Estimates, from a fitted model

# ML-estimated formation enthalpy per atom [eV/atom]; ML-estimated bulk modulus [GPa]; ML-estimated heat conductivity [W m⁻¹ K⁻¹]
B2 Ge2 O11 Pd1 Yb2 | -2.60, 150, 4.6
F4 Li1 Sb1 (Cmcm) | -2.65, 25, 1.2
NiCd3Au2 | -0.15, 110, 60
BaSr(CO3)2 | -2.53, 54, 1.3
Co3 N2 (Ia-3) | 0.00, 220, 9
Cd11 Y3 | -0.30, 61, 31
CeNiPd0.04Zn0.96 | -0.41, 72, 7.9
La1 Ru3 | -0.03, 150, 9
Mn1 O5 Ti2 | -3.00, 170, 3.7
Cl6 Li3 Rh1 | -1.58, 28, 1.2
Al3 Mg5 | -0.05, 50, 58
Na4N3 | -0.11, 34, 3.4
Cs1 La1 Nd2 Se5 | -2.08, 40, 0.76
Ag1 Al1 Te8 Zr3 | -0.87, 39, 0.69
Ag1 Ga5 Te8 | -0.42, 35, 1.5
In11 Mg1 (I4_1/amd) | -0.07, 41, 37
Au2 Mo1 | 0.08, 190, 35
As1 Na1 (P2_1/c) | -0.40, 27, 1.4
Mg2H3F | -1.18, 59, 7.9
Au1 O6 Tb3 | -2.99, 160, 2.7
Cr2 Ge2 Se5 | -0.52, 45, 1.7
Al2 Cs1 O4 | -3.09, 71, 2.8
OsI4 | -0.05, 15, 1.0
Ag2Te5 | -0.05, 34, 4.8